ML-r2SCAN gives Na2Zr2O5 (P31m) (at 300 K) a lattice thermal conductivity of 2.85 W/(m K).

ML-r2SCAN gives Ca5Ge2P6 (Pbam) (at 300 K) a lattice thermal conductivity of 3.46 W/(m K).

ML-r2SCAN+rVV10 predicts that FrErSe2 (R-3m) (at 300 K) has a lattice thermal conductivity of 2.68 W/(m K).

ML-r2SCAN predicts that Y7GdCa4S16 (C2) (at 300 K) has a lattice thermal conductivity of 3.29 W/(m K).

ML-r2SCAN+U+rVV10 predicts that Rb3SeCl7 (P3) (at 300 K) has a lattice thermal conductivity of 0.47 W/(m K).

ML-r2SCAN+U predicts that TiAlFeO5 (C2/m) (at 300 K) has a lattice thermal conductivity of 11.0 W/(m K).

ML-r2SCAN predicts that GaHo3O6 (R-3) (at 300 K) has a lattice thermal conductivity of 9.0 W/(m K).

ML-r2SCAN+U gives CrAgCs2F6 (Fm-3m) (at 300 K) a lattice thermal conductivity of 1.16 W/(m K).

ML-r2SCAN predicts that InAsO4 (I-4) (at 300 K) has a lattice thermal conductivity of 2.43 W/(m K).

ML-r2SCAN gives CdF2 (Pa-3) (at 300 K) a lattice thermal conductivity of 2.99 W/(m K).

ML-r2SCAN gives SrCuP2O7 (C2/m) (at 300 K) a lattice thermal conductivity of 2.66 W/(m K).

ML-r2SCAN+U predicts that CuInO5P (Aea2) (at 300 K) has a lattice thermal conductivity of 3.52 W/(m K).